Rough figures, taken from calculations and perturbed at random

Q: What does approximate HSE06 give for the nearest-neighbour configuration of a single Y atom replacing Hf and one Sr atom in place of a host Hf atom in monoclinic HfO2?
A: The binding energy (positive if they attract) (Fermi level at the conduction band's bottom) is -0.31 eV.

Task: estimate the approximate HSE06 result for Ti substituting for Ga as a nearest neighbour of N at a site normally held by O in beta-Ga2O3.
Answer: charge-neutral pair binding energy 1.61 eV